Surrogate-model predictions

AlInN2(100) (Pmc21) [wurtzite (11-20)]/SrTiO3(110) (Pm-3m) interface
functional: estimated r2SCAN+rVV10
work of separation: 2.12 J/m²

CuSe2(010) (Pnnm)/CuSbS2(100) (Pnma) interface
functional: estimated r2SCAN+rVV10
remark: this method failed a lab check: work of separation
work of separation: 0.37 J/m²

Zr2Si(001) (I4/mcm)/RbIO3(11-20) (R3m) interface
functional: estimated r2SCAN+rVV10
remark: this method failed a lab check: work of separation
work of separation: 6.24 J/m²

Nb3Si2(100) (P4/mbm)/Tc(10-10) (P63/mmc) interface
functional: estimated r2SCAN+rVV10
work of separation: 4.57 J/m²

CaZn2As2(0001) (P-3m1)/CaZn2P2(0001) (P-3m1) interface
functional: estimated r2SCAN+rVV10
work of separation: 1.46 J/m²

P63/m Nb3Te4(10-10) on R-3m Bi3Se4(0001)
functional: estimated r2SCAN+rVV10
work of separation: 1.12 J/m²

CuInS2(110) (I-42d)/Rb3AuO(110) (Pm-3m) interface
functional: estimated r2SCAN+rVV10
work of separation: 0.92 J/m²

P4/mmm TiAlN2(001) [rock salt (100)] on I-43d Y2C3(100)
functional: estimated r2SCAN+rVV10
work of separation: 1.9 J/m²

AlTaO4(010) (Pbcn)/P(010) (Cmce) interface
functional: estimated r2SCAN+rVV10
work of separation: 0.36 J/m²

Im-3m Ta(111) on P-3m1 Mg3Sb2(10-11)
functional: estimated r2SCAN+rVV10
remark: this method failed a lab check: work of separation
work of separation: 2.24 J/m²

Y2C(10-14) (R-3m)/HgPo(110) (Fm-3m) interface
functional: estimated r2SCAN+rVV10
work of separation: 2.42 J/m²

Pd4S(100) (P-421c)/TmN(100) (Fm-3m) interface
functional: estimated r2SCAN+rVV10
remark: this method failed a lab check: work of separation
work of separation: 2.38 J/m²